Machine-learning estimates, not calculations

ML-predicted r²SCAN gives migration of the As_{O}–V_{O} pair in zircon-type HfSiO4 (charge state +1) a migration barrier of 2.65 eV.

ML-r²SCAN gives I hopping between interstitial positions in monoclinic ZrO2 (charge state -1) a migration barrier of 1.78 eV.